About these data: all values are estimated by a machine-learned model of the named method and are neither calculated nor measured. Some random noise has been added.

Applied to silicon containing the Li_i defect and one Zn atom in place of a host Si atom as nearest neighbours (remark: all defects neutral), ML-estimated HSE06 gives the defect-pair binding energy as 1.8 eV.
According to ML-estimated r2SCAN+rVV10, the relaxed work of separation (impurity left on the energetically preferred surface) for a film of In(101) on TiSi(210) (FeB structure) with 2.7 atoms of Mn per square nanometre at the interface (remark: this method has passed no lab check, and failed one on pairs that react) equals 1.9 J/m2.
For the complex binding energy (sum of the two neutral formation energies minus that of the neutral pair) of the Cl-on-N substitution next to interstitial B in cubic BN, ML-estimated HSE06 yields -0.2 eV.
The ML-estimated r2SCAN result for the interfacial work of separation of an interface holding 6.4e14 O atoms per square centimetre between W(110) and ZrC(110) (rock salt structure) (remark: not checked against measurements) is 2.7 J/m².
Turning to In occupying one Si site at the boundary between Si(001) and a film of TiSb (relaxed from COD 1531830) (remark: an idealized interface), the ML-estimated r2SCAN solute segregation energy (energy with the dopant at its preferred interface site less that with it in the semiconductor) amounts to -1.4 eV.
Here the film-substrate work of separation (including relaxation, with the impurity remaining on the surface where it is more stable) for the interface between Ba(110) and B-ended VB2(0001) (aluminium diboride structure) containing F at a coverage of 2.17 ML (remark: not checked against measurements) is given by ML-estimated r2SCAN as 2.69 J/m².
When the Ti_i defect in the first coordination shell of one Zn atom in place of a host Ge atom in germanium is treated with ML-estimated HSE06, the binding energy (drop in energy from two distant neutral defects to one neutral pair) is 2.0 eV.
In the ML-estimated HSE06 description of one Ba atom in place of a host Sr atom and one Ti atom in an interstitial position side by side in tetragonal SrTiO3, the defect binding energy (pair and separate parts all uncharged, positive means bound) is 0.7 eV.
For the Sn(100)/C49-type TiSi2(010) stack with S at a dose of 1.2e15 cm^-2 between the layers (remark: this method has passed no lab check, and failed one on pairs that react), the relaxed work of separation (cost per unit area of detaching the film, with the impurity on the more favourable face) at the ML-estimated r2SCAN+rVV10 level of theory is 0.5 J/m2.
We report the ML-estimated r2SCAN interface segregation energy (lowest-energy interface site minus semiconductor bulk site) for N on the Si sublattice at the Si(001) face beneath a layer of MoN (remark: an idealized interface) as -2.3 eV.
For fluorite CaF2 containing vanadium at an interstitial site and the O-on-F substitution as nearest neighbours, ML-estimated HSE06 gives the pairing energy (isolated neutral defects minus neutral pair, positive if bound) as 6.3 eV.
The ML-estimated r2SCAN number for the energy of segregation (dopant at the optimal interface site minus dopant in the semiconductor) of Ga on the Ge sublattice at the CoSi (FeSi type)/Ge(111) interface (remark: an idealized interface) is -0.5 eV.
Result for an interface between BeAu and Si(111) containing interstitial O (remark: an idealized interface), ML-estimated r2SCAN level, segregation energy (energy change on moving the dopant from inside the semiconductor to its most stable interface site): -0.5 eV.
For the cluster binding energy (isolated neutral vacancy and dopants minus the neutral cluster) of a vacancy whose nearest neighbours include one B and two P in Si, ML-estimated HSE06 yields about 4.13 eV.
